Rough figures, taken from calculations and perturbed at random

| formula | space group | case | method | remark | result |
|---|---|---|---|---|---|
| monoclinic HfO2 | P21/c | Cu interstitial beside a Ca_Hf substitution | approximate HSE06 | the host may rearrange around Ca_Hf(0) | binding energy for all-neutral constituents 6.58 eV |
| monoclinic ZrO2 | - | nearest-neighbour pair of a single Y atom replacing Zr and a single Sr atom replacing Zr | approximate HSE06 | - | energy lowering upon pairing, Sr_Zr(-2) + Y_Zr(-1) → Sr_Zr–Y_Zr(-3) 0.08 eV |